A fitted model's guesses (not simulated directly):

Q: What does ML-r2SCAN+rVV10 give for glassy 72SnO2–17SiO2–11WO3 (mol%) (remark: a learned potential made the glass)?
A: The Young's modulus is 98 GPa.

Q: What does ML-r2SCAN+rVV10 give for glassy C66H18B16 (1.839 g/cm3) (remark: a learned potential made the glass)?
A: The Young's modulus is 159 GPa.

Q: What does ML-r2SCAN+rVV10 give for glassy Si62C26B12 (2.314 g/cm3) (remark: a learned potential made the glass)?
A: The Young's modulus is 145 GPa.

Task: estimate the ML-r2SCAN+rVV10 result for amorphous C30N43H27 at 2.553 g/cm³ (remark: a learned potential made the glass).
Answer: Young's modulus 256 GPa